{"formula": "orthorhombic Zn2NiMo2P6Pt3", "sg": "Amm2", "xc": "ML-r2SCAN+rVV10", "plasma frequency ω_p [eV]": 2.7}
{"formula": "orthorhombic V3Pt7Se12 (vanadium platinum selenide)", "sg": "Imm2", "xc": "ML-HSE06", "predicted band gap E_g [eV]": 0.0}
{"formula": "tetragonal dibarium magnesium disilicate", "case": "Li incorporated on the Mg sublattice", "xc": "ML-HSE06", "remark": "further charges may be stable", "(0/−1) CTL above the VBM [eV]": 1.0}
{"formula": "ZrO2", "sg": "P21/c", "case": "In on Zr's site", "xc": "ML-r²SCAN", "remark": "further charges may be stable", "(0/−1) CTL above the VBM [eV]": 0.7}
{"formula": "tetragonal Fe15CoSb4 (iron cobalt antimonide)", "sg": "P4/mmm", "case": "(110) facet", "xc": "ML-RPBE", "ΔE_ads(CO) at the RPBE level [eV]": -1.4}
{"formula": "tetragonal SbCuAl2(102) slab", "sg": "P4/mmm", "xc": "ML-r²SCAN", "E_vac − E_F [eV]": 4.3}
{"formula": "Ga3Be gate on a-SiO2", "xc": "ML-r²SCAN", "remark": "a learned potential made the glass", "unrelaxed W_sep [J/m^2]": 0.4}
{"formula": "tetragonal magnesium tin nitride (MgSnN2)", "sg": "I41/amd", "case": "vacancy on the Sn sublattice", "xc": "ML-r2SCAN+rVV10 with HSE06 band edges", "remark": "further charges may be stable", "(0/−1) CTL above the VBM [eV]": 1.4}